Calculated results with some random noise added

S on Si's site next to interstitial F in diamond cubic Si (space group Fd-3m) was studied in approximate HSE06, where its charge-state transition level (+1/0) referenced to the VBM equals 0.98 eV. Within approximate HSE06, Ta on Hf's site next to interstitial N in monoclinic HfO2 (space group P21/c) (remark: Ta_Hf–N_i(-2) can rearrange into a lower defect; Ta_Hf–N_i can rearrange into a lower defect) is found to have a charge-state transition level (−2/−3) referenced to the VBM of 5.33 eV. Within approximate HSE06, Ti<sub>Al</sub> in alpha-alumina (space group R-3c) is found to have a charge-state transition level (+1/0) referenced to the VBM of 3.96 eV. Within approximate HSE06, the H<sub>i</sub>-Sc<sub>Hf</sub> complex in ordered Hf<sub>0.5</sub>Zr<sub>0.5</sub>O<sub>2</sub> (space group Pc) (an ordered alloy) is found to have a charge-state transition level (+1/0) referenced to the VBM of 0.3 eV. The Sn<sub>Si</sub>-N<sub>O</sub> complex in quartz (silica) (space group P3<sub>2</sub>21) was studied in approximate HSE06 (remark: the host may rearrange around N_O–Sn_Si(+2)), where its charge-state transition level (+2/+1) referenced to the VBM equals 0.85 eV. The H<sub>i</sub>-V<sub>Si</sub> complex in beta-silicon nitride was studied in approximate HSE06 (remark: the host may rearrange around v_Si–H_i(0); the host may rearrange around v_Si–H_i(-1)), where its charge-state transition level (0/−1) referenced to the VBM equals 0.97 eV. The Sr<sub>La</sub>-Sr<sub>La</sub> complex in A-type lanthanum oxide was studied in approximate HSE06 (remark: the host may rearrange around Sr_La–Sr_La(+1); a lower state of Sr_La–Sr_La(+1) may be missing; the host may rearrange around Sr_La–Sr_La(0)), where its charge-state transition level (+1/0) referenced to the VBM equals 0.37 eV. Within approximate HSE06, P<sub>In</sub> in zincblende indium phosphide is found to have a charge-state transition level (+2/+1) referenced to the VBM of 0.92 eV.